Estimated by a model fitted to DFT

{"formula": "TaN(10-10) (P-6m2)/PtAl(110) stack", "xc": "ML-r²SCAN+rVV10", "work of separation (WoS) [J m-2]": 2.01}
{"formula": "Pnma PtSi(101) on I4/mmm In(001)", "xc": "ML-r²SCAN+rVV10", "work of separation (WoS) [J m-2]": 2.01}
{"formula": "SrBi2O4(100)/InGaAs2(100) [zincblende (110)] stack", "xc": "ML-r²SCAN+rVV10", "work of separation (WoS) [J m-2]": 0.63}
{"formula": "ZrGe2(010)/Sr2Ge(001) stack", "xc": "ML-r²SCAN+rVV10", "remark": "this method failed a lab check: work of separation", "work of separation (WoS) [J m-2]": 1.63}
{"formula": "NiB(111)/Sr3Ti2O7(001) stack", "xc": "ML-r²SCAN+rVV10", "remark": "this method failed a lab check: work of separation", "work of separation (WoS) [J m-2]": 0.82}
{"formula": "Ta2Si(101) (CuAl2 type)–Ir(111) interface", "xc": "ML-r²SCAN+rVV10", "remark": "this method has passed no lab check, and failed one on pairs that react", "interfacial cleavage energy [J m-2]": 5.07}
{"formula": "SnO(001)/Rb2PtS2(001) stack", "xc": "ML-r²SCAN+rVV10", "work of separation (WoS) [J m-2]": 0.29}
{"formula": "Fm-3m Pd(100) on P-3m1 Ag2F(10-10)", "xc": "ML-r²SCAN+rVV10", "work of separation (WoS) [J m-2]": 1.85}
{"formula": "Nb3Sn(100)/TbMg(100) stack", "xc": "ML-r²SCAN+rVV10", "work of separation (WoS) [J m-2]": 2.94}
{"formula": "Pm-3m AuZn(100) on I-4 BAsO4(100)", "xc": "ML-r²SCAN+rVV10", "remark": "this method failed a lab check: work of separation", "work of separation (WoS) [J m-2]": 0.68}
{"formula": "MoB(001)/ZnSiAs2(110) stack", "xc": "ML-r²SCAN+rVV10", "remark": "this method failed a lab check: work of separation", "work of separation (WoS) [J m-2]": 1.89}
{"formula": "Ni2Si(101)/Nb2GaC(0001) stack", "xc": "ML-r²SCAN+rVV10", "work of separation (WoS) [J m-2]": 4.97}
{"formula": "AuSn(10-11)/BaAgP(10-10) stack", "xc": "ML-r²SCAN+rVV10", "remark": "this method failed a lab check: work of separation", "work of separation (WoS) [J m-2]": 1.06}
{"formula": "P63cm GdInO3(10-10) on F-43m ZrCoBi(100)", "xc": "ML-r²SCAN+rVV10", "work of separation (WoS) [J m-2]": 2.01}
{"formula": "WB2(0001)/Ca2AsI(0001) stack", "xc": "ML-r²SCAN+rVV10", "remark": "this method failed a lab check: work of separation", "work of separation (WoS) [J m-2]": 0.7}
{"formula": "HoNiSb(110)/CdTe(100) stack", "xc": "ML-r²SCAN+rVV10", "work of separation (WoS) [J m-2]": 1.03}